Surrogate-model predictions for possibly hypothetical materials

Zn₁₁PtMg (C2/m, No. 12) was studied in ML-DFT-r2SCAN, where its estimated band gap equals 0.00 eV. Within ML-DFT-r2SCAN, RhPtAlLa₂ (I4̄2d, No. 122) is found to have a plasma frequency of 2.90 eV. Within ML-DFT-r2SCAN, K₂Al₂C₁₂O₁₂·2H₂O (P2₁/c, No. 14) is found to have a bulk modulus of 33.0 GPa. non-crystalline 92.9SiO₂-5.1ZnO-2Al₂O₃ (mol%) was studied in ML-r2SCAN+rVV10 (remark: a learned potential made the glass), where its Young's modulus equals 66 GPa. Within ML-r2SCAN+U, Ba2U2O7 (Imma) (at 300 K) is found to have an isotopically pure lattice thermal conductivity of 1.83 W/(m K). Within ML-DFT-r2SCAN, crystalline Pb3Cr on amorphous HfSiO4 with 4.5 O/nm² between them (remark: a learned potential made the glass) is found to have a unrelaxed work of separation of 1.34 J/m². Within an ML model of the study of a defect (r2SCAN, against HSE06's band edges, with one trapped carrier's self-interaction removed), the Li interstitial in Zr₃SiO₈ (I4̄2m, No. 121) (remark: further charges may be stable) is found to have a defect's formation energy in mid-gap, under the growth that favours it of 0.22 eV. Pb₃O₄(100) grown on hexagonal MoTe₂(0001) was studied in ML-r2SCAN+rVV10 with HSE06 band edges, where its valence offset (film less substrate) equals -1.15 eV. Within ML-DFT-r2SCAN, Rb4LiCePuNp3O17 (Im-3m) is found to have a static dielectric constant of 19.7. Ca4Ga2As2S3 (R-3m) was studied in ML-DFT-HSE06, where its estimated band gap equals 1.24 eV. a solid solution of mercury in ruthenium at a temperature of 900 K was studied in ML-DFT-r2SCAN, where its free energy of segregation to grain boundaries equals -0.87 eV. Within ML-DFT-r2SCAN, GaAgTiLa (F4̄3m, No. 216) is found to have an estimated band gap of 0.00 eV. Ce(001) on SrMoO₄(001) was studied in ML-r2SCAN+rVV10 with HSE06 band edges, where its electron barrier equals 0.52 eV. RuMgNa₂O₄ (P2/m, No. 10) was studied in ML-DFT-r2SCAN, where its electron effective mass equals 4.9 electron masses. Sn₂MgZnCs₄Te₈ (P4₂/nnm, No. 134) was studied in ML-r2SCAN+rVV10, where its bulk modulus equals 19.6 GPa. a crystalline Y gate on a-Al₂O₃, with 4.5 interfacial O atoms per nm² was studied in ML-DFT-r2SCAN (remark: a learned potential made the glass; this method failed a lab check), where its effective work function equals 3.21 eV. Within ML-r2SCAN+rVV10 with HSE06 band edges, SrTiO₃(100) grown on Cu₂WS₄(001) is found to have a valence offset (film less substrate) of 0.22 eV. MoCu₂CrTa₇H (Pm, No. 6) was studied in ML-DFT-r2SCAN, where its bulk modulus equals 203 GPa. Within ML-DFT-r2SCAN, a neutral missing N atom in Ba₅Ge₂N₆ (C2/c, No. 15) (nitrogen chemical potential at its upper limit) is found to have a formation energy of 1.37 eV. Ga₈SrRaO₁₄ (Pnma, No. 62) was studied in ML-DFT-r2SCAN, where its formation energy equals -2.28 eV per atom. Within ML-r2SCAN with HSE06 band edges, Ti₂AlC on Ge(110) (remark: this method failed a lab check) is found to have an electron barrier of 0.42 eV. a film of Mo(100) on SrAl₄O₇(100) was studied in ML-r2SCAN+rVV10 (remark: this method failed a lab check), where its work of separation equals 1.37 J/m². NiFe₃Mn₉Y (P4/mmm, No. 123) was studied in ML-DFT-r2SCAN, where its phonon-limited resistivity at 300 K equals 65 μΩ cm. Within ML-r2SCAN with HSE06 band edges, Rh₂Sb on AlN(0001) (remark: this method failed a lab check) is found to have an electron barrier of 2.30 eV.